Predictions of a model fitted to DFT for materials that may not exist (not simulated directly):

formula, method, remark, result
"LaSc0.25Al0.75O3–AgNbO3 heterointerface, (001) orientation, at the in-plane lattice constant of YInO3", an ML model of a dielectric-dependent hybrid + SOC, this method failed a lab check, VBM of LaAl0.75Sc0.25O3 relative to AgNbO3 -0.83 eV
NaTaO3/Ba0.5Pb0.5Hf0.75Ti0.25O3 on KNbO3(001), an ML model of a dielectric-dependent hybrid + SOC, this method failed a lab check, VBM of NaTaO3 relative to Ba0.5Pb0.5Hf0.75Ti0.25O3 -0.81 eV
"PbGe0.75Ti0.25O3–AgNbO3 heterointerface, (001) orientation, at the in-plane lattice constant of NdGaO3", an ML model of a dielectric-dependent hybrid + SOC, this method failed a lab check, VBM of PbTi0.25Ge0.75O3 relative to AgNbO3 -0.07 eV
"β-In0.25Al0.75GaO3–β-Ga0.5Al1.5O3 heterointerface, (010) orientation, at the in-plane lattice constant of β-Al1.5Ga0.5O3", an ML model of a dielectric-dependent hybrid + SOC, this method failed a lab check, VBM of β-Al0.75In0.25GaO3 relative to β-Al1.5Ga0.5O3 0.23 eV
"SrZrO3–KTaO3 heterointerface, (001) orientation, at the in-plane lattice constant of La0.5Bi0.5ScO3", an ML model of a dielectric-dependent hybrid + SOC, this method failed a lab check, VBM of SrZrO3 relative to KTaO3 -0.40 eV
β-Al0.75In0.5Ga0.75O3/β-AlGaO3 on β-Al0.75In0.25GaO3(010), an ML model of a dielectric-dependent hybrid + SOC, this method failed a lab check, VBM of β-Al0.75In0.5Ga0.75O3 relative to β-AlGaO3 0.06 eV
"PbTiO3–LaScO3 heterointerface, (001) orientation, at the in-plane lattice constant of LaScO3", an ML model of a dielectric-dependent hybrid + SOC, this method failed a lab check, VBM of PbTiO3 relative to LaScO3 1.11 eV
β-Al0.5In1.5O3/β-Ga2O3 on β-Ga2O3(001), an ML model of a dielectric-dependent hybrid + SOC, this method failed a lab check, VBM of β-Al0.5In1.5O3 relative to β-Ga2O3 0.43 eV
"AgNbO3–LaLu0.75Al0.25O3 heterointerface, (001) orientation, at the in-plane lattice constant of YLuO3", an ML model of a dielectric-dependent hybrid + SOC, this method failed a lab check, VBM of AgNbO3 relative to LaAl0.25Lu0.75O3 0.43 eV
"PbSnO3–SrHf0.25Zr0.75O3 heterointerface, (001) orientation, at the in-plane lattice constant of BiScO3", an ML model of a dielectric-dependent hybrid + SOC, this method failed a lab check, VBM of PbSnO3 relative to SrZr0.75Hf0.25O3 1.03 eV
"Pb0.5Ca0.5HfO3–LaSc0.5Ga0.5O3 heterointerface, (001) orientation, at the in-plane lattice constant of PrScO3", an ML model of a dielectric-dependent hybrid + SOC, this method failed a lab check, VBM of Ca0.5Pb0.5HfO3 relative to LaGa0.5Sc0.5O3 1.06 eV
"β-Ga1.75Al0.25O3–β-Al2O3 heterointerface, (010) orientation, at the in-plane lattice constant of β-Al0.5Ga1.5O3", an ML model of a dielectric-dependent hybrid + SOC, this method failed a lab check, VBM of β-Al0.25Ga1.75O3 relative to β-Al2O3 0.17 eV
"β-AlGa0.5In0.5O3–β-Ga0.5Al1.5O3 heterointerface, (−201) orientation, at the in-plane lattice constant of β-Al1.25Ga0.75O3", an ML model of a dielectric-dependent hybrid + SOC, this method failed a lab check, VBM of β-AlIn0.5Ga0.5O3 relative to β-Al1.5Ga0.5O3 0.73 eV
Ba0.5Sr0.5Zr0.25Ge0.75O3/CaTiO3 on La0.5Y0.5AlO3(001), an ML model of a dielectric-dependent hybrid + SOC, this method failed a lab check, VBM of Ba0.5Sr0.5Zr0.25Ge0.75O3 relative to CaTiO3 -0.12 eV
Ba0.5Sr0.5Zr0.75Ti0.25O3/PbSnO3 on PbZr0.5Sn0.5O3(001), an ML model of a dielectric-dependent hybrid + SOC, this method failed a lab check, VBM of Ba0.5Sr0.5Zr0.75Ti0.25O3 relative to PbSnO3 -0.70 eV
"NaTaO3–Pb0.5Sr0.5SnO3 heterointerface, (001) orientation, at the in-plane lattice constant of Ca0.5Pb0.5HfO3", an ML model of a dielectric-dependent hybrid + SOC, this method failed a lab check, VBM of NaTaO3 relative to Sr0.5Pb0.5SnO3 -0.50 eV
"PbSnO3–AgNbO3 heterointerface, (001) orientation, at the in-plane lattice constant of AgNbO3", an ML model of a dielectric-dependent hybrid + SOC, this method failed a lab check, VBM of PbSnO3 relative to AgNbO3 -0.25 eV
YInO3/CaSnO3 on Ba0.5Sr0.5TiO3(001), an ML model of a dielectric-dependent hybrid + SOC, this method failed a lab check, VBM of YInO3 relative to CaSnO3 0.99 eV
"β-In0.25Al0.75GaO3–β-In0.5Al1.5O3 heterointerface, (010) orientation, at the in-plane lattice constant of β-Al0.75Ga1.25O3", an ML model of a dielectric-dependent hybrid + SOC, this method failed a lab check, VBM of β-Al0.75In0.25GaO3 relative to β-Al1.5In0.5O3 0.27 eV
"Bi0.5La0.5ScO3–Pb0.5Ba0.5TiO3 heterointerface, (001) orientation, at the in-plane lattice constant of BiInO3", an ML model of a dielectric-dependent hybrid + SOC, this method failed a lab check, VBM of La0.5Bi0.5ScO3 relative to Ba0.5Pb0.5TiO3 0.00 eV
"β-AlGa0.5In0.5O3–β-Al1.5In0.25Ga0.25O3 heterointerface, (001) orientation, at the in-plane lattice constant of β-Ga2O3", an ML model of a dielectric-dependent hybrid + SOC, this method failed a lab check, VBM of β-AlIn0.5Ga0.5O3 relative to β-Al1.5In0.25Ga0.25O3 0.34 eV
"β-Ga0.75Al1.25O3–β-Al0.25In0.25Ga1.5O3 heterointerface, (001) orientation, at the in-plane lattice constant of β-Al0.5Ga1.5O3", an ML model of a dielectric-dependent hybrid + SOC, this method failed a lab check, VBM of β-Al1.25Ga0.75O3 relative to β-Al0.25In0.25Ga1.5O3 -0.24 eV
"β-Ga0.75Al1.25O3–β-Ga2O3 heterointerface, (010) orientation, at the in-plane lattice constant of β-Al1.25In0.25Ga0.5O3", an ML model of a dielectric-dependent hybrid + SOC, this method failed a lab check, VBM of β-Al1.25Ga0.75O3 relative to β-Ga2O3 -0.07 eV
"NaSb0.75Ta0.25O3–AgNbO3 heterointerface, (001) orientation, at the in-plane lattice constant of AgNbO3", an ML model of a dielectric-dependent hybrid + SOC, this method failed a lab check, VBM of NaTa0.25Sb0.75O3 relative to AgNbO3 -1.42 eV
"β-AlGa0.75In0.25O3–β-Al1.5In0.25Ga0.25O3 heterointerface, (001) orientation, at the in-plane lattice constant of β-Ga2O3", an ML model of a dielectric-dependent hybrid + SOC, this method failed a lab check, VBM of β-AlIn0.25Ga0.75O3 relative to β-Al1.5In0.25Ga0.25O3 0.16 eV
SrHfO3/PbZrO3 on CaHfO3(001), an ML model of a dielectric-dependent hybrid + SOC, this method failed a lab check, VBM of SrHfO3 relative to PbZrO3 -1.28 eV
"β-Al0.75In0.5Ga0.75O3–β-Al0.25In0.25Ga1.5O3 heterointerface, (−201) orientation, at the in-plane lattice constant of β-Al0.75Ga1.25O3", an ML model of a dielectric-dependent hybrid + SOC, this method failed a lab check, VBM of β-Al0.75In0.5Ga0.75O3 relative to β-Al0.25In0.25Ga1.5O3 0.19 eV
"BaTiO3–SrTi0.25Zr0.75O3 heterointerface, (001) orientation, at the in-plane lattice constant of Sr0.5Pb0.5Hf0.75Ti0.25O3", an ML model of a dielectric-dependent hybrid + SOC, this method failed a lab check, VBM of BaTiO3 relative to SrZr0.75Ti0.25O3 0.68 eV
Ba0.5Sr0.5ZrO3/Ba0.5Sr0.5Sn0.75Ge0.25O3 on LaGa0.25In0.75O3(001), an ML model of a dielectric-dependent hybrid + SOC, this method failed a lab check, VBM of Ba0.5Sr0.5ZrO3 relative to Ba0.5Sr0.5Sn0.75Ge0.25O3 -0.13 eV
NaNb0.75Sb0.25O3/PbTiO3 on SrHf0.25Ti0.75O3(001), an ML model of a dielectric-dependent hybrid + SOC, this method failed a lab check, VBM of NaNb0.75Sb0.25O3 relative to PbTiO3 -1.35 eV
"β-Al0.75In0.5Ga0.75O3–β-Ga1.75In0.25O3 heterointerface, (−201) orientation, at the in-plane lattice constant of β-Al0.5In0.25Ga1.25O3", an ML model of a dielectric-dependent hybrid + SOC, this method failed a lab check, VBM of β-Al0.75In0.5Ga0.75O3 relative to β-In0.25Ga1.75O3 0.14 eV
"PbTiO3–LaLu0.25Sc0.75O3 heterointerface, (001) orientation, at the in-plane lattice constant of Sr0.5Pb0.5SnO3", an ML model of a dielectric-dependent hybrid + SOC, this method failed a lab check, VBM of PbTiO3 relative to LaSc0.75Lu0.25O3 0.86 eV